Estimates, from a fitted model

# ML-estimated formation enthalpy [eV per atom]
Hf54In17 | -0.24
Fe₆CsS₄Br₈ | -0.8
VBr₅ | -0.72
FeCo₀.₄Ni₀.₆O₂.₉₈₅ | -1.5
ScBr3 | -2.0
Ni₂SiH₂O₅ | -1.8
Na₂P (space group P6₃/mmc) | -0.50
IrSmO₃ | -2.3
In₃Zr₅ (space group P6₃/mcm) | -0.43
NiGeO₃ | -1.7
BPt₂ | -0.21
ZnBaSe₂ | -1.6
ScRhO3 | -2.4
Ce2MnP3 | -1.4
Sr₃Br₂Se₄O₁₀ | -1.9
YH₁₃ | -0.04
Ta₃EuCl₁₂F₆ | -2.3
In7Pd20 | -0.48
Zn₂ZrO₄ | -2.7
Ag₂HfTe₃ | -0.53
Pt₂Sc | -1.0
V₀.₉Ru₁.₁O₄ | -1.7
Hf₂SeN₂ | -1.9
LiAsO₂ | -1.8
Fe3N2 | -0.16
Os₀.₉₇Pt₀.₀₃Cl₄ | -0.58
LaS₃ | -1.7
Mg₃Zr | -0.06
CeGe₂O₆ | -2.5
Y₂Ba | -0.01
TlRbCl₂ | -1.6
Pd₀.₂₅Ni₀.₇₅Sn₄ | -0.19